Compound  Space group  Case  Theory  Remark  Result
Mg2MnGeSe5  No. 4  -  ML-r²SCAN  -  hole effective mass mh* 2.58 m0
Hg0.6875Cd0.3125Te/Cd0.25Mg0.75Te on CdTe(001)  -  -  ML-HSE06 + spin-orbit coupling  this method failed a lab check  barrier height for electrons going from the first layer to the second layer 1.52 eV
a-Te-Se-Ba (34 at.% Se and 13 at.% Ba, balance Te)  -  -  ML-r2SCAN with HSE06's shift  a learned potential made the glass; this method failed a lab check  estimated Tauc gap 0.87 eV
amorphous SiO2/HfO2 with an oxide layer of 50% Al and 50% Zr  -  -  ML-r²SCAN  a learned potential made the glass; this method failed a lab check; the HfO2 is largely crystalline  threshold voltage shift 0.038 V
KCoTiSe3  No. 11  paired K-on-Ti and Ti-on-K antisites, charge: 0  ML-r2SCAN+rVV10  -  formation energy of a close antisite pair 3.22 eV
Cr7Si2Tc2Ru2W7  No. 123  -  ML-r2SCAN+rVV10  -  bulk modulus 293 GPa
TlFe3(SO4)2(OH)6  R-3m  -  ML-r2SCAN+U  without LO-TO splitting  maximum zone-center phonon frequency (no LO-TO splitting) 3678 cm^-1
CaYPt10  Pmmm  -  ML-r²SCAN  -  plasma frequency ωp 5.07 eV